Within ML-DFT-r2SCAN, AlCuO6Se (P4_2nm) is found to have a conduction-band effective mass parallel to the ab plane of 4.6 m₀.
NiBr2 (nickel bromide) (R-3) was studied in ML-r²SCAN+U+rVV10, where its conduction-band effective mass parallel to the ab plane equals 3.5 m₀.
Ba2Sr3CaMg2C4O16 (P3m1) was studied in ML-DFT-r2SCAN, where its conduction-band effective mass parallel to the ab plane equals 0.93 m₀.
BiYH2I4 (P-6m2) was studied in ML-r²SCAN+rVV10, where its conduction-band effective mass parallel to the ab plane equals 0.59 m₀.
CaPaO2N (I4/mcm) was studied in ML-DFT-r2SCAN, where its conduction-band effective mass parallel to the ab plane equals 3.2 m₀.
Br6InPaTl (P-31c) was studied in ML-r²SCAN+rVV10, where its conduction-band effective mass parallel to the ab plane equals 27.7 m₀.
Within ML-r²SCAN+U, InNi2O6Ta (R3) is found to have a conduction-band effective mass parallel to the ab plane of 1.51 m₀.
Cs3LuNd2O6 (P-3m1) was studied in ML-DFT-r2SCAN, where its conduction-band effective mass parallel to the ab plane equals 0.60 m₀.